Estimates, from a fitted model

For each compound: ML-estimated coefficient of thermal expansion [ppm/°C]; ML-estimated characteristic Debye temperature [kelvin]
Y3GaTe6, 12.9 201
La2.1Y0.9Ni2O6.95, 13.1 412
As2 Ba1 Eu2 (P-3m1), 15.3 208
Co1 Lu1, 10.3 276
Na1 O6 Y1 Zr2, 9.1 553
Ba3 Cd4 S2 Se2 Te3, 12.1 181
As0.29P0.71, 9.3 273
Si0.26Ge0.74, 5.3 409
HfNF (P21/c), 8.0 425
Mg3.49Sm0.006Y0.004Sb2, 23.1 232
Mn0.97Mg0.02Ca0.006Sr0.004SiO3, 9.7 558
Na1 O4, 31.5 295
H5 In2 N9 Se1, 23.7 270
Al6Se2O15, 8.2 676
O8 Pt6 Zr1, 5.1 310
F14 H2 Hg1 Sb2, 26.1 174
Li1 O12 P3 Si2, 11.4 658
LaCr0.4Mg0.6O3, 10.5 466
Mo0.3V0.7, 7.7 379
Ca1 O6 Se2 Sn1, 15.2 322
InBi4Te7, 17.0 150
Pr2NiHfO6, 9.5 431
B3 Na1 Se9 Si1 Te1, 18.6 192
In6 Pb1 Ta10 Ti1, 8.6 250